{"compound": "monoclinic C16H14CaN2O4", "space_group": "C2/c", "system": "(31-1) surface plane, from the bulk band edges", "method": "ML-r2SCAN+rVV10", "ionization energy [eV]": 5.85}
{"compound": "monoclinic rubidium scandium telluride Rb3ScTe3", "space_group": "C2/m", "system": "(010) surface plane, from the bulk band edges", "method": "ML-r2SCAN meta-GGA", "ionization energy [eV]": 3.88}